Estimates from a network trained on simulations for known or invented materials

crystal & symmetry & case & theory & remark & result \\
\hline
LiCdFeS3 & Cm & (010) surface & ML-r2SCAN meta-GGA & - & E$_{surf}$ 0.50 J/m2 \\
Na2MnSiO4 & Pc & - & ML-r²SCAN+U & - & estimated VBM–CBM gap 2.97 eV \\
a-Zr-Zn-Si-O (cation ratio Zr:Zn:Si = 54:25:21) & - & - & ML-r²SCAN with HSE06's shift & a learned potential made the glass; this method failed a lab check & estimated band gap energy by the Tauc method 5.23 eV \\
CeYH$_{2}$Cl$_{4}$ & P$\bar{6}$m2 & - & ML-r²SCAN+rVV10 & - & electron effective mass 34 m_0 \\